Estimates, from a fitted model

Columns: ML-estimated Debye temperature [K]; ML-estimated atomic volume Ω [Å³/atom]
Nb0.9Hf0.1, 240 18.5
As2Mn2O2SSr2, 260 18.3
Mn0.94Fe0.06As0.968, 300 16.9
C2OZr4, 470 14.4
LuCd0.9Cu4O0.1, 270 15.0
OPt2, 220 13.8
Cr2.04S0.9Se2.1, 290 18.5
GaSiTe3, 180 30
TeSi0.3As0.7Pt, 250 21
MgH8Si5O5, 370 13.1
CePtGa3 (I4mm), 250 19.3
Ag2Cr5Sb (No. 140), 280 15.5
EuInPt4, 210 18.4
BHfNi, 420 12.0
Ba0.85Co3.6Sr0.4In12, 230 22
Au0.2Pt0.8, 220 15.3
Li4O5Os, 470 8.7
MoTe1.54Se0.46, 220 24
Ba0.92Ni4Sb2.17Sn9.83, 250 23
Sr2CuTe0.95W0.05O6, 390 12.5
Lu0.1Yb0.9, 120 40
Ni0.25Co1.75B, 550 8.9
Li2Cr3Bi3, 180 21
B3BrCd5O9, 330 12.8
BaPd1.92Rh0.08As2, 240 21
BiCl24I4SSb3, 130 31
MgPtSb, 260 20
Nb4O8Sr, 510 12.6
CdCr6P4, 460 13.6
Cd2Si (No. 225), 270 22
Lu0.8Y0.2MnGa, 290 19.3
BaNaAs2F13, 230 14.5